Properties predicted by machine learning for real and hypothetical materials:

[ML-PBE0] SrLaAlTiO6 (P4_2/mmc, no. 131): ε_inf = 4.42
[ML-DFT (r2SCAN)] AlTaO4 (Pbcn, no. 60): ε_inf = 4.60
[ML-hybrid DFT (HSE06)] RaCuSi4O10 (P4/ncc, no. 130): ε_inf = 2.58
[ML-hybrid DFT (HSE06)] LiCeZnAs2 (P3m1, no. 156): ε_inf = 11.2